# Learned estimates of DFT results for known or invented materials (not simulated directly)

Crystal, Symmetry, Case, Theory, Remark, Result
orthorhombic strontium niobium oxide (Sr₅Nb₂O₁₀), Cmc2₁, -, ML-HSE06 hybrid DFT, -, high-frequency dielectric constant 3.58
cubic lithium scandium iridium antimonide (LiScIrSb), F-43m, vacant Li site (Va(Li)), ML-DD-RSH-CAM, further charges may be stable, (0/+) charge transition level above the VBM 0.01 eV
tetragonal Y₂P₂Pd₃RuC₂, P-4m2, -, ML-r2SCAN meta-GGA, -, shear modulus of elasticity 59 GPa
monoclinic CaZn₂(YO₃)₂, C2, -, ML-HSE06 hybrid DFT, -, predicted bandgap energy 4.23 eV